Source of all values: a machine-learned model estimating the named method's output, not calculations or measurements. Some random noise has been added.

With the surrogate HSE functional, the E_bind for neutral pair from neutral constituents (positive if bound) for a Zn_i-Cl_As pair in zinc-blende AlAs (#216) works out to 0.75 eV.
The interfacial segregation energy that surrogate r²SCAN assigns to the Mo₃Ge/Ge(110) heterointerface hosting palladium at an interstitial site (remark: an idealized interface) is -1.1 eV.
Q: What is the surrogate r²SCAN relaxed work of adhesion for the Ag(001)-on-TiC(001) (rock salt structure) interface carrying 13.4 atoms of sulfur per square nanometre (remark: not checked against measurements)? A: 0.82 J/m2.
The surrogate r²SCAN result for the segregation energy of arsenic substituting for Si at the junction of Ti₅Ge₃ (Mn5Si3 type) and SiGe(110) (remark: an idealized interface) is -1.1 eV.
If you need the pair binding energy (positive if bound) for neutral defects for interstitial Mn complexed with interstitial vanadium in zinc-blende SiGe (ordered alloy phase), surrogate HSE gives 1.6 eV.
The surrogate HSE value of the binding energy of the added interstitial for the boron interstitial trapped by a single SiV defect in germanium (Ge) (remark: all defects neutral) is 5.89 eV.
Entry for Pd(001) bonded to YOF(0001) (rhombohedral oxyfluoride structure) with 0.87 ML of chlorine in between (remark: this method failed a lab check: a work of adhesion's change between two substrates): surrogate r²SCAN+rVV10 relaxed separation work = 0.5 J/m2.
The short answer is that the surrogate HSE E_bind (neutral defects, positive if bound) for a vacant germanium site neighboring a carbon interstitial defect in zinc-blende Si0.5Ge0.5 (ordered alloy phase) is 3.8 eV.
Surrogate HSE binding energy of the complex for neutral defects (energy released on pairing) for the Bi$_\text{Hf}$–V$_\text{Si}$ center in hafnon (HfSiO$_4$): 2.8 eV.
If you need the pairing energy (neutral defects, energy released on pairing) for the Ag_Si-Fe_Si complex in hafnon (HfSiO4), surrogate HSE gives 0.7 eV.
